Calculated results with some random noise added

| Formula | System | Method | Remark | Binding energy for all-neutral constituents [eV] |
|---|---|---|---|---|
| zinc-blende GaP | 1NN complex of the V_Ga defect with a single Mg atom replacing Ga | approximate HSE06 | Mg_Ga–v_Ga(0) can rearrange into a lower defect; Mg_Ga–v_Ga can rearrange into a lower defect; v_Ga can rearrange into a lower defect | 0.63 |